calcium metaantimonate [Cmmm, orthorhombic] was studied in ML-r2SCAN (remark: without LO-TO splitting), where its maximum zone-center phonon frequency (no LO-TO splitting) equals 777 cm-1.

Within ML-r2SCAN on a learned potential's paths, Fe vacancy ($\mathrm{Va_{Fe}}$) diffusion in iron rhodium [Pmma, orthorhombic] (path: the easiest) is found to have a migration barrier of 1.05 eV.

Within ML-HSE06, YNbO4 [P2/c] is found to have a high-frequency dielectric constant ε$_∞$ of 4.34.

Within ML-r2SCAN+U, B₂BaMgO₅ [P2₁/c] is found to have an electron effective mass of 0.51 m_e.

MgS$_3$ [P2$_1$/m, monoclinic] was studied in ML-HSE06, where its high-frequency dielectric constant ε$_∞$ equals 5.04.

Within ML-r2SCAN, the (1 2 1) Nb$_4$Ta surface [I4/m, tetragonal] is found to have a work function of 4.61 eV.

Within ML-r2SCAN+rVV10 with HSE06 band edges, Fe (110)/ML SnS (remark: this method failed a lab check) is found to have an n-type Schottky barrier height of 0.95 eV.

amorphous 60.8MgO-28.7ZrO$_2$-10.5Nb$_2$O$_5$ (mol%) was studied in ML-r2SCAN (remark: a learned potential made the glass), where its static dielectric constant ε$_0$ equals 17.7.

Within ML-r2SCAN, amorphous 77.3SiO$_2$-22.7Al$_2$O$_3$ (mol%) (remark: a learned potential made the glass) is found to have a formation energy per atom (ΔE$_f$) of -2.96 eV/atom.

Within ML-r2SCAN and HSE06, CsPdCoF6 [Pnma] is found to have a static ε$_r$ of 6.9.

the interface between Be$_{0.9}$La$_{0.1}$O$_{0.64}$N$_{0.27}$ and GaN was studied in ML-r2SCAN with hybrid band edges (remark: a learned potential made the glass; this method failed a lab check), where its conduction band offset (CBO, Be$_{0.9}$La$_{0.1}$O$_{0.64}$N$_{0.27}$ relative to GaN) equals 2.10 eV.

Within ML-r2SCAN, the (1 1 0) Ga$_5$Zn$_2$LiS$_{10}$ surface [P1, triclinic] is found to have an ionization potential (IP) of 6.40 eV.